{"formula": "Fe6NiGa2", "sg": "Immm, #71", "xc": "ML-DFT (r2SCAN)", "interband contribution to ε2 at 3 eV": 13}
{"formula": "SrAl5Zn4", "sg": "R-3m, #166", "xc": "ML-DFT (r2SCAN)", "interband contribution to ε2 at 3 eV": 15}
{"formula": "Na8Ga25Ag3Pd7", "sg": "P6/mmm, #191", "xc": "ML-DFT (r2SCAN)", "interband contribution to ε2 at 3 eV": 13}
{"formula": "Au3InBi2", "sg": "Cmcm", "xc": "ML-DFT (r2SCAN)", "interband contribution to ε2 at 3 eV": 10}
{"formula": "Nb5Mo3", "sg": "C2/m", "xc": "ML-DFT (r2SCAN)", "interband contribution to ε2 at 3 eV": 21}
{"formula": "Hf3Te", "sg": "I4/mmm", "xc": "ML-r2SCAN+rVV10", "interband contribution to ε2 at 3 eV": 16}
{"formula": "Y12GeIr6", "sg": "Im-3", "xc": "ML-DFT (r2SCAN)", "interband contribution to ε2 at 3 eV": 14}
{"formula": "Mg6ZrSc8Ag18Ge3", "sg": "P6/mmm", "xc": "ML-DFT (r2SCAN)", "interband contribution to ε2 at 3 eV": 10}
{"formula": "Cr6C2Te3S", "sg": "C2/m", "xc": "ML-DFT (r2SCAN)", "interband contribution to ε2 at 3 eV": 12}
{"formula": "Cr4GaC3", "sg": "P63/mmc, #194", "xc": "ML-DFT (r2SCAN)", "interband contribution to ε2 at 3 eV": 14}
{"formula": "RhNi2PtMg2", "sg": "Pmc21, #26", "xc": "ML-DFT (r2SCAN)", "interband contribution to ε2 at 3 eV": 11}
{"formula": "Sc4MgRu3", "sg": "P4/mmm, #123", "xc": "ML-DFT (r2SCAN)", "interband contribution to ε2 at 3 eV": 13}